K<sub>2</sub>Zn(AsO<sub>4</sub>)(OH) in P2<sub>1</sub>/c, #14, (100) surface plane by ML-DFT (r2SCAN) → surface energy per unit area 0.38 J m⁻²